Calculated results with some random noise added

Formula & Space group & System & Method & Remark & Result \\
\hline
monoclinic HfO2 & P21/c & vacancy of O next to interstitial H & approximate DFT-HSE06 & the atom fills the vacancy & pairing energy (positive if bound) for neutral pair from neutral constituents 3.04 eV \\
ordered Hf$_{0.5}$Zr$_{0.5}$O$_{2}$ & Pc, No. 7 & La–Y complex (La$_\text{Hf}$–Y$_\text{Zr}$), an ordered alloy & approximate DFT-HSE06 & the host may rearrange around La_Hf–Y_Zr(+2); the host may rearrange around La_Hf(+2); the host may rearrange around Y_Zr(+1) & pairing energy (positive if bound) for Fermi level at the host's own trapped hole's level 0.4 eV \\
4H-silicon carbide & - & Ga–S complex (Ga$_\text{Si}$–S$_\text{C}$) & approximate DFT-HSE06 & - & pairing energy (positive if bound) for (Ga$_\text{Si}$–S$_\text{C}$)$^{•}$ from Ga$_\text{Si}$′ + S$_\text{C}^{••}$ 1.53 eV \\
alpha-alumina & - & Ge–Zn complex (Ge$_\text{Al}$–Zn$_\text{Al}$) & approximate DFT-HSE06 & some electrons of Ge_Al–Zn_Al(-4) may be the host's own; Ge_Al–Zn_Al(-4) may not be converged & (-4/-2) charge transition level above the VBM 7.99 eV \\